Surrogate-model predictions

* hexagonal GaN (10-10) grown on SrSe (100): estimated r2SCAN+rVV10 work of separation 0.75 J/m²
* RuAl (100) grown on ZrH2 (101): estimated r2SCAN+rVV10 work of separation 4.57 J/m²
* NiAl (110) grown on Zr5Si3 (10-11): estimated r2SCAN+rVV10 work of separation 2.92 J/m²
* TiRu (100) grown on PdCoO2 (0001): estimated r2SCAN+rVV10 work of separation 5.88 J/m²
* LaScO3 (100) grown on HgF2 (110): estimated r2SCAN+rVV10 work of separation 2.34 J/m²
* Pt (110) grown on PrPt2 (110): estimated r2SCAN+rVV10 work of separation 4.35 J/m²
* Cmmm Nb5B6(010) on Pmn21 Cu2ZnSiS4(110): estimated r2SCAN+rVV10 (remark: this method failed a lab check: work of separation) work of separation 2.2 J/m²
* Fm-3m Al(110) on Cmc21 MoP2(111): estimated r2SCAN+rVV10 work of separation 2.11 J/m²
* Au (110) grown on BaNiF6 (11-20): estimated r2SCAN+rVV10 (remark: this method failed a lab check: work of separation) work of separation 0.92 J/m²
* W5Si3 (101) with a Rh (001) overlayer: estimated r2SCAN+rVV10 (remark: this method has passed no lab check, and failed one on pairs that react) work of separation 5.31 J/m²
* Mo2B (211) grown on SrIn2P2 (0001): estimated r2SCAN+rVV10 (remark: this method failed a lab check: work of separation) work of separation 2.31 J/m²
* TiAl3 (112) grown on Ru4Si3 (001): estimated r2SCAN+rVV10 work of separation 3.89 J/m²
* LaGaO3 (100) grown on ZnGeN2 (010): estimated r2SCAN+rVV10 work of separation 1.74 J/m²
* Zr2InN (0001) grown on V3Si (100): estimated r2SCAN+rVV10 work of separation 4.16 J/m²
* LaRu2 (111) grown on SrHg (111): estimated r2SCAN+rVV10 work of separation 2.02 J/m²
* SrPd5 (0001) grown on NbPd3 (001): estimated r2SCAN+rVV10 work of separation 5.12 J/m²